A fitted model's guesses for materials that may not exist:

When the AgNbO$_{3}$/KTaO$_{3}$ interface, (001) orientation, at the in-plane lattice constant of SrHf$_{0.25}$Ti$_{0.75}$O$_{3}$ is calculated with an ML model of a dielectric-dependent hybrid + SOC (remark: this method failed a lab check), the VBO (AgNbO$_{3}$ relative to KTaO$_{3}$) is 0.9 eV. When the In$_{0.75}$Ga$_{0.25}$As$_{0.5}$P$_{0.5}$/In$_{0.4375}$Ga$_{0.5625}$As interface, (001) orientation, at the in-plane lattice constant of InAs$_{0.5}$P$_{0.5}$ is calculated with ML-HSE06 + SOC (remark: this method failed a lab check), the CBO (In$_{0.4375}$Ga$_{0.5625}$As relative to In$_{0.75}$Ga$_{0.25}$As$_{0.5}$P$_{0.5}$) is -0.1 eV.